Properties predicted by machine learning

crystal  method  remark  Schottky barrier Φp [eV]
LuIr2(110) [Fd-3m] on a CaCN2(01-12) [R-3m] substrate  ML-r2SCAN+rVV10 with HSE06 band edges  this method failed a lab check  2.5
LaB6(111) [Pm-3m] on a Na2Se(111) [Fm-3m] substrate  ML-r2SCAN+rVV10 with HSE06 band edges  this method failed a lab check  1.9
Pd3Sn(100) [Pm-3m] on a CaZn2As2(10-11) [P-3m1] substrate  ML-r2SCAN+rVV10 with HSE06 band edges  this method failed a lab check  0.3
Sc3InN(100) [Pm-3m] on a SrSi6N8(100) [Imm2] substrate  ML-r2SCAN+rVV10 with HSE06 band edges  this method failed a lab check  2.9